Rough figures, taken from calculations and perturbed at random

crystal & symmetry & system & method & remark & result \\
\hline
monoclinic HfO$_{2}$ & - & S$_\text{O}$-O$_\text{i}$ associate & approximate HSE06 & S_O–O_i(+4) has rearranged away from the named sites & pair binding energy (positive means attraction) for (S$_\text{O}$–O$_\text{i}$)$^{4+}$ formed from S$_\text{O}^{4+}$ + O$_\text{i}^{0}$ 3.79 eV \\
3C-SiC & - & diffusion of interstitial Mn, 2+ charge state, unpaired electrons: 5 & approximate HSE06 & - & E$_{m}$ (3D) 2.59 eV \\
beta-Ga$_{2}$O$_{3}$ & C2/m & In$_\text{Ga}$-Li$_\text{Ga}$ associate & approximate HSE06 & the host may rearrange around In_Ga–Li_Ga(+2) & pair binding energy (positive means attraction) for Fermi level at the host's own trapped hole's level 0.67 eV \\
α-Al2O3 & R-3c & Hf on Al's site next to a vacancy of O & approximate HSE06 & - & transition level ε(3-/2-) measured from the VBM 7.58 eV \\
diamond-cubic Si & - & diffusion of interstitial Pd, neutral charge state & approximate r2SCAN & - & E$_{m}$ (3D) 0.53 eV \\
sphalerite ZnTe & - & H$_\text{i}$-H$_\text{i}$ associate & approximate HSE06 & - & pair binding energy (positive means attraction) for Fermi level at the valence band maximum 0.15 eV \\
wurtzite AlN & - & Ge$_\text{Al}$-Sc$_\text{Al}$ associate & approximate HSE06 & some electrons of Ge_Al–Sc_Al(-2) may be the host's own & pair binding energy (positive means attraction) for (Ge$_\text{Al}$–Sc$_\text{Al}$)$^{2-}$ formed from Ge$_\text{Al}^{-}$ + Sc$_\text{Al}^{0}$ + e⁻ 0.36 eV \\
monoclinic ZrO$_{2}$ & - & C$_\text{O}$-H$_\text{i}$ associate & approximate HSE06 & C_O–H_i(+7) may not be converged; C_O–H_i(+5) may not be converged & transition level ε(5+/7+) measured from the VBM 2.09 eV \\
2H-WSe2 & P63/mmc & Nb on W's site next to a vacancy of Se & approximate HSE06 & - & pair binding energy (positive means attraction) for neutral pair from neutral constituents 0.1 eV \\
orthorhombic Si$_{2}$N$_{2}$O & - & diffusion of interstitial Be, 2+ charge state & approximate r2SCAN & - & migration barrier along [0 0 1] 0.81 eV \\
zinc-blende SiGe & - & P$_\text{Ge}$-V$_\text{Si}$ associate, ordered alloy structure & approximate HSE06 & - & pair binding energy (positive means attraction) for Fermi level at the valence band maximum 0.49 eV \\
wurtzite GaN & P6$_{3}$mc & O$_\text{N}$-V$_\text{N}$ associate & approximate HSE06 & - & pair binding energy (positive means attraction) for (O$_\text{N}$–V$_\text{N}$)$^{4+}$ formed from O$_\text{N}^{+}$ + V$_\text{N}^{3+}$ -1.65 eV \\